Predictions of a model fitted to DFT for possibly hypothetical materials

zinc gallium oxide Zn$_{3}$Ga$_{2}$O$_{6}$ in R3m
functional: ML-r2SCAN+U
hole mass: 2.69 m_e

Rb5ErO4 in No. 59
functional: ML-r2SCAN+rVV10
hole mass: 4.3 m_e